These calculated values have been blurred a little, so none is exact

approximate HSE06 run on cubic Sc2O3 (Ia-3), N on O's site next to a vacancy of Sc finished: binding energy of the pair in charge state -3 = 0.1 eV